Within ML-r2SCAN, NiRh2PtAl4 (R-3m) is found to have a formation energy of -1.0 eV per atom.
Within ML-r2SCAN, La2Au6Bi3 (P-62m) is found to have a formation energy of -0.5 eV per atom.
Within ML-r²SCAN+U+rVV10, a (10-1)-oriented surface of V2MoSiO6 (P1) is found to have a surface energy of 1.8 J/m².
MgNi2Bi (C2/m) was studied in ML-r²SCAN+rVV10, where its shear modulus equals 30 GPa.
P63mc MoN(10-10) on Fm-3m BaF2(111), fit 2 was studied in ML-r²SCAN+rVV10 with HSE06 band edges (remark: this method failed a lab check), where its electron barrier equals 2.5 eV.
IrTe2 on BAs(001) was studied in ML-r²SCAN with HSE06 band edges (remark: this method failed a lab check), where its electron barrier equals 1.4 eV.
Within ML-r2SCAN, a (100)-oriented surface of Co2Y3SbO8 (P4332) is found to have an ionization energy of 3.8 eV.
HfRh2 (P63/mmc) was studied in ML-r2SCAN, where its plasma frequency equals 2.9 eV.
Within ML-HSE06, a Mo-on-vanadium substitution in V3N5 (Cmcm) (remark: further charges may be stable) is found to have a transition level above valence band (0/-1) of 1.6 eV.
the P-6m2 MoP(10-11)/Pnma PbBr2(001) interface, lattice match 2 was studied in ML-r²SCAN+rVV10 (remark: this method failed a lab check), where its work of separation equals 0.9 J/m².
Within ML-HSE06, Mn on Cu's site in Cu2HgGeS4 (Pmn21) (remark: further charges may be stable) is found to have a transition level above valence band (+1/0) of 1.2 eV.
Within ML-r²SCAN+rVV10 with HSE06 band edges, P212121 BaSiO3(001) with a Fm-3m CaF2(110) overlayer, lattice match 2 is found to have a valence offset (film less substrate) of -2.5 eV.